Surrogate-model predictions

When tetragonal NbAs (101) on top of cubic SrMg (110) is calculated with ML-estimated r²SCAN+rVV10, the work of separation is 2.21 J/m².

When Fm-3m Rh(100) on Pm-3m TmIn3(110) is calculated with ML-estimated r²SCAN+rVV10, the work of separation is 3.67 J/m².

We ran ML-estimated r²SCAN+rVV10 on Tl (0001) on C-terminated W₂C (110) (remark: this method has passed no lab check, and failed one on pairs that react) and found that its work of separation is 1.52 J/m².

When trigonal Zr₅Te₆ (112̄0) on top of tetragonal NbAs (001) is calculated with ML-estimated r²SCAN+rVV10, the work of separation is 3.21 J/m².

When tetragonal Mo₃B₂ (110) on top of matlockite-type PbBrF (001) is calculated with ML-estimated r²SCAN+rVV10 (remark: this method failed a lab check: work of separation), the work of separation is 0.91 J/m².

When orthorhombic YGe₃ (010) on top of orthorhombic Ag₂SO₄ (011) is calculated with ML-estimated r²SCAN+rVV10 (remark: this method failed a lab check: work of separation), the work of separation is 2.13 J/m².

When Ta (110) on Ti-terminated TiB₂ (0001) is calculated with ML-estimated r²SCAN+rVV10 (remark: this method has passed no lab check, and failed one on pairs that react), the work of separation is 5.16 J/m².

When cubic Ag₃PO₄ (110) on top of tetragonal Cu₂ZnSiTe₄ (110) is calculated with ML-estimated r²SCAN+rVV10, the work of separation is 0.91 J/m².

When I4/mmm SrGa4(103) on C2/m CuAl(11-2) is calculated with ML-estimated r²SCAN+rVV10, the work of separation is 1.9 J/m².

We ran ML-estimated r²SCAN+rVV10 on Pm-3m FeNi3(111) on Pm-3m NdZn(111) and found that its work of separation is 3.4 J/m².

We ran ML-estimated r²SCAN+rVV10 on orthorhombic SrCO₃ (001) on top of monoclinic NiPS₃ (001) and found that its work of separation is 0.4 J/m².

We ran ML-estimated r²SCAN+rVV10 on orthorhombic ZnSiN₂ (010) on top of hexagonal InN (0001)B and found that its work of separation is 1.93 J/m².

We ran ML-estimated r²SCAN+rVV10 on cubic Co₂MnSi (111) on top of L12 ThRh₃ (111) and found that its work of separation is 3.94 J/m².

We ran ML-estimated r²SCAN+rVV10 on hexagonal NiSb (101̄0) on top of cubic MnO (100) (remark: this method failed a lab check: work of separation) and found that its work of separation is 0.72 J/m².

We ran ML-estimated r²SCAN+rVV10 on I4/mmm Y2BiO2(001) on I4/mmm Ba2ZrO4(001) (remark: this method failed a lab check: work of separation) and found that its work of separation is 0.49 J/m².

We ran ML-estimated r²SCAN+rVV10 on CsCl-type NdHg (100) on top of hexagonal ZnO (101̄0) (remark: this method failed a lab check: work of separation) and found that its work of separation is 2.36 J/m².